A machine-learned model estimated all of the following values to approximate the stated functional; they are not calculations or measurements. Some random noise has been added.

Estimated DFT-r2SCAN interfacial dopant segregation energy for an extra scandium atom between lattice sites at the plane of contact between FeGe and Ge(001) (remark: an idealized interface): -2.6 eV.
In this work, the dopant segregation energy (best interface site relative to the semiconductor interior, negative if the interface is preferred) for interstitial fluorine at the interface between Na (bcc) and SiGe(110) (remark: an idealized interface) at the estimated DFT-r2SCAN level is -3.19 eV.
Using estimated DFT-r2SCAN, we find that the dopant segregation energy for the Hf2Si (CuAl2 type)/Ge(001) heterointerface hosting aluminum on a host lattice site (remark: an idealized interface) is -0.63 eV.
For reference, the estimated DFT-r2SCAN best-site segregation energy (interface minus semiconductor interior) for a single iron interstitial at the junction of Sr and Ge(001) (remark: an idealized interface) is about -1.90 eV.
Estimated segregation energy (best interface site versus semiconductor bulk, negative values favour pile-up) for indium substituting for Si placed at the Ca (fcc)-on-Si(001) interface (remark: an idealized interface) (estimated DFT-r2SCAN): about -1.4 eV.
For a single bismuth atom replacing Si at the junction of Cu and Si(001) (remark: an idealized interface), we find the estimated DFT-r2SCAN interface segregation energy (referenced to the dopant inside the semiconductor, negative if the best interface site attracts it) to be -0.8 eV.
For a system consisting of the nitrogen interstitial located at the Si(001)/Zn boundary (remark: an idealized interface), the estimated DFT-r2SCAN interfacial segregation energy (energy at the preferred interface site, taking the semiconductor interior as zero) is -1.8 eV.
Based on estimated DFT-r2SCAN, the segregation energy (dopant energy at the best interface site minus that inside the semiconductor) for RhBi (relaxed from COD 9008914) on Si(001) with a substitutional sulfur atom at the interface (remark: an idealized interface) is estimated at about -1.4 eV.
Estimated segregation energy per dopant atom for an interstitial palladium atom at the interface of YGe (CrB type) on SiGe(110) (remark: an idealized interface) (estimated DFT-r2SCAN): about -1.2 eV.
Estimated DFT-r2SCAN segregation energy for substitutional gallium at the buried interface of HfSi2-covered Ge(001) (remark: an idealized interface): about -0.6 eV.
For a system consisting of one iron atom in an interstitial position where Cd (hcp) meets Si(001) (remark: an idealized interface), the estimated DFT-r2SCAN interfacial segregation energy (energy at the preferred interface site, taking the semiconductor interior as zero) is 0.0 eV.
For an extra chlorine atom between lattice sites at an interface site in the Zn/SiGe(001) stack (remark: an idealized interface), the segregation energy (best interface site versus semiconductor bulk, negative values favour pile-up) at the estimated DFT-r2SCAN level of theory is -3.5 eV.
